Estimated by a model fitted to DFT

The complex formed by C substituting for O and a native O interstitial in hexagonal lanthanum oxide was studied in ML-predicted DFT-HSE06 (remark: shallow levels aren't counted), where its (0/-2) charge transition level below the CBM equals 1.72 eV.
The complex formed by Te substituting for N and Be in an interstitial position in β-silicon nitride was studied in surrogate DFT-HSE06, where its pairing energy (Te_N^+1 + Be_i^+2 → (Te_N-Be_i)^+3, > 0 is attractive) equals -0.96 eV.
Within estimated DFT-HSE06, the complex formed by Al substituting for Zn and Ca substituting for Zn in zincblende zinc selenide is found to have a pairing energy (Al_Zn^+1 + Ca_Zn^0 → (Al_Zn-Ca_Zn)^+1, > 0 is attractive) of 0.09 eV.
The complex formed by Ag substituting for Ga and C substituting for N in α-gallium nitride was studied in ML-estimated DFT-HSE06 (remark: shallow levels aren't counted), where its (+1/-1) charge transition level above the VBM equals 1.27 eV.
Within ML-estimated DFT-HSE06, the complex formed by a C antisite on the Si site and Pd substituting for C in β-silicon carbide (remark: shallow levels aren't counted) is found to have a (0/-1) charge transition level above the VBM of 1.7 eV.
The complex formed by S substituting for O and an O vacancy in bixbyite indium oxide in Ia-3 was studied in ML-estimated DFT-HSE06, where its pairing energy (Fermi level in the middle of the gap, > 0 is attractive) equals 0.06 eV.
Te migration by the interstitial mechanism in GeO2 in P3121 (α-quartz, charge +2) was studied in estimated DFT-r2SCAN, where its migration barrier equals 0.95 eV.
Within ML-predicted DFT-HSE06, diffusion of O-site Te via O vacancies in corundum alumina (neutral) is found to have a migration barrier of 4.77 eV.
Within ML-DFT-HSE06, the complex formed by P substituting for O and F in an interstitial position in monoclinic hafnium oxide in P2_1/c is found to have a pairing energy (P_O^-1 + F_i^-1 → (P_O-F_i)^-2, > 0 is attractive) of 0.25 eV.
Mg migration by the vacancy mechanism in Ta in Im-3m (bcc, on Ta's site, paired with a vacancy of Ta) was studied in surrogate DFT-r2SCAN, where its migration barrier equals 0.79 eV.
Within ML-estimated DFT-HSE06, the complex formed by K substituting for Zr and Sn substituting for Zr in monoclinic zirconia in P2_1/c is found to have a pairing energy (Fermi level in the middle of the gap, > 0 is attractive) of 0.37 eV.
The complex formed by As substituting for Mo and In substituting for Mo in molybdenite (molybdenum disulfide) in P6_3/mmc was studied in ML-estimated DFT-HSE06 (remark: shallow levels aren't counted), where its (-2/-3) charge transition level above the VBM equals 1.11 eV.